trigonal AlIr2Mg6 (P-3m1) by ML-DFT-r2SCAN => Fermi-level density of states 0.374 per eV per atom
CrRh3Zn2 (Cmmm) by ML-DFT-r2SCAN => imaginary part of the interband dielectric function at 5 eV 7.01
cubic Zn3Ti (Pm-3m) by ML-DFT-PBEsol => Young's modulus of elasticity 124 GPa
rhombohedral NaMn2V3O12 (R-3c) by ML-r2SCAN+U => energy change from FM to the most stable non-FM ordering -4 meV per magnetic atom